Estimates for ideal, clean interfaces

* LaRh$_{2}$ (110) with a FePd (101) overlayer: ML-estimated r2SCAN+rVV10 work of separation (WoS) 3.17 J m-2
* P213 CoSi(100) on Cmcm CsCuO(100): ML-estimated r2SCAN+rVV10 (remark: this method failed a lab check: work of separation) work of separation (WoS) 0.98 J m-2
* orthorhombic SrZrO$_{3}$ (001) with a K$_{2}$Te (110) overlayer: ML-estimated r2SCAN+rVV10 work of separation (WoS) 0.72 J m-2
* P63/mmc WB2(0001) on Pa-3 PdSb2(111): ML-estimated r2SCAN+rVV10 work of separation (WoS) 3.17 J m-2
* Ir$_{2}$Si (100) with a LaRh (010) overlayer: ML-estimated r2SCAN+rVV10 work of separation (WoS) 3.22 J m-2
* Lu$_{2}$WO$_{6}$ (101) with a Nb$_{3}$Sn (110) overlayer: ML-estimated r2SCAN+rVV10 (remark: this method failed a lab check: work of separation) work of separation (WoS) 2.61 J m-2
* MoSi$_{2}$ (110) with a V$_{3}$B$_{2}$ (110) overlayer: ML-estimated r2SCAN+rVV10 work of separation (WoS) 4.76 J m-2
* Bi$_{2}$Te$_{2}$Se (0001) with a Cu (111) overlayer: ML-estimated r2SCAN+rVV10 (remark: this method failed a lab check: work of separation) work of separation (WoS) 0.99 J m-2
* V$_{3}$Sb (110) with a Pt$_{2}$B (0001) overlayer: ML-estimated r2SCAN+rVV10 work of separation (WoS) 5.11 J m-2
* P42/mnm RuO2(100) on Pm-3m HfRu(100): ML-estimated r2SCAN+rVV10 work of separation (WoS) 5.29 J m-2
* Na (110) on a MoB (110) (α-MoB structure) substrate: ML-estimated r2SCAN+rVV10 (remark: this method has passed no lab check, and failed one on pairs that react) interfacial cleavage energy 1.53 J m-2
* RbLaO$_{2}$ (10-14) with a V$_{3}$Ge (110) overlayer: ML-estimated r2SCAN+rVV10 (remark: this method failed a lab check: work of separation) work of separation (WoS) 1.68 J m-2
* ZrC (100) with a Mo$_{3}$Ga (100) overlayer: ML-estimated r2SCAN+rVV10 work of separation (WoS) 3.79 J m-2
* W$_{5}$Si$_{3}$ (101) with a SrAg$_{5}$ (11-21) overlayer: ML-estimated r2SCAN+rVV10 work of separation (WoS) 2.71 J m-2
* LaNbO$_{4}$ (22-1) with a Mg (10-10) overlayer: ML-estimated r2SCAN+rVV10 (remark: this method failed a lab check: work of separation) work of separation (WoS) 1.01 J m-2
* La(111) on Ca-ended CaZrO3(010) (orthorhombic perovskite structure): ML-estimated r2SCAN+rVV10 (remark: this method failed a lab check: a work of adhesion's change between two substrates) interfacial cleavage energy 1.29 J m-2
* CdTe (110) with a MgAu (110) overlayer: ML-estimated r2SCAN+rVV10 (remark: this method failed a lab check: work of separation) work of separation (WoS) 0.9 J m-2
* LiI (100) with a Ni$_{3}$Sn$_{4}$ (001) overlayer: ML-estimated r2SCAN+rVV10 (remark: this method failed a lab check: work of separation) work of separation (WoS) 0.38 J m-2
* Ca$_{2}$Ta$_{2}$O$_{7}$ (110) with an Y$_{3}$TaO$_{7}$ (100) overlayer: ML-estimated r2SCAN+rVV10 work of separation (WoS) 1.32 J m-2
* Pm-3m LiTl(110) on R-3m KDyS2(10-14): ML-estimated r2SCAN+rVV10 (remark: this method failed a lab check: work of separation) work of separation (WoS) 0.74 J m-2
* K (100) with a Ni$_{2}$Si (001) overlayer: ML-estimated r2SCAN+rVV10 work of separation (WoS) 1.42 J m-2
* monoclinic Al$_{2}$O$_{3}$ (100) with a LuPd (110) overlayer: ML-estimated r2SCAN+rVV10 (remark: this method failed a lab check: work of separation) work of separation (WoS) 0.91 J m-2
* BaPdS$_{2}$ (010) with a Si (111) overlayer: ML-estimated r2SCAN+rVV10 work of separation (WoS) 1.3 J m-2
* Ba$_{2}$ZnN$_{2}$ (001) with a Ru (10-10) overlayer: ML-estimated r2SCAN+rVV10 (remark: this method failed a lab check: work of separation) work of separation (WoS) 2.7 J m-2